Surrogate-model predictions

2H-molybdenum disulfide (space group No. 194), (H_i + Zn_Mo) complex | ML-HSE06 | pair binding energy (Zn_Mo′ + H_i^{•} → (Zn_Mo–H_i)^{×}, positive means attraction) 1.07 eV
theta-alumina, (Fe_i + Te_O) complex | surrogate HSE06 | pair binding energy (Fermi level at the valence band maximum, positive means attraction) -2.25 eV
rutile tin dioxide, (Cr_i + Al_Sn) complex | ML-HSE06 | pair binding energy (neutral pair from neutral constituents, positive means attraction) 3 eV
InGaZnO4 (IGZO) (space group No. 10), (K_i + Al_Zn) complex, chemically ordered alloy | ML-predicted HSE06 | pair binding energy (Al_Zn^{•} + K_i^{•} → (Al_Zn–K_i)^{••}, positive means attraction) -0.37 eV
bixbyite indium oxide (space group No. 206), (S_O + Mg_In) complex | surrogate HSE06 (remark: shallow levels aren't counted) | (+5/+3) thermodynamic transition level above the valence band edge 1.1 eV
4H-silicon carbide (space group No. 186), In hopping between interstitial positions, +3 charge state | ML-estimated r2SCAN | migration barrier 2.22 eV
wurtzite aluminum nitride (space group No. 186), (Sc_Al + Fe_Al) complex | ML-predicted HSE06 | pair binding energy (Fe_Al^{•} + Sc_Al^{×} → (Fe_Al–Sc_Al)^{•}, positive means attraction) 0.12 eV
cubic yttrium oxide (space group No. 206), (O_i + P_O) complex | ML-estimated HSE06 | pair binding energy (P_O^{•••} + O_i′′ → (P_O–O_i)^{•}, positive means attraction) 4.08 eV
alpha-quartz SiO2 (space group P3221), As on Si's site next to Na on Si's site | ML-HSE06 (remark: shallow levels aren't counted) | (−2/−4) thermodynamic transition level above the valence band edge 6.74 eV
monoclinic ZrO2 (space group P21/c), Ge on Zr's site next to Mo on Zr's site | ML-HSE06 (remark: shallow levels aren't counted) | (+1/0) thermodynamic transition level below the conduction band edge 1.85 eV
alpha-gallium nitride, (Lu_Ga + F_N) complex | ML-HSE06 | pair binding energy (Fermi level in the middle of the gap, positive means attraction) 0.43 eV
diamond-cubic Ge (space group Fd-3m), P on Ge's site next to Zn on Ge's site | ML-estimated HSE06 | pair binding energy (neutral pair from neutral constituents, positive means attraction) 1.65 eV
zircon-type ZrSiO4 (space group No. 141), As hopping between interstitial positions, -1 charge state | ML-predicted r2SCAN | migration barrier 0.65 eV
h-BN (space group P63/mmc), Cd on B's site next to a vacancy of B | ML-estimated HSE06 | pair binding energy (neutral pair from neutral constituents, positive means attraction) 3.85 eV
baddeleyite-type hafnium oxide, (Nb_Hf + F_O) complex | ML-HSE06 (remark: shallow levels aren't counted) | (+2/+1) thermodynamic transition level above the valence band edge 3.39 eV
orthorhombic disilicon dinitride oxide (space group No. 36), vanadium hopping between interstitial positions, +1 charge state | ML-HSE06 | migration barrier 0.59 eV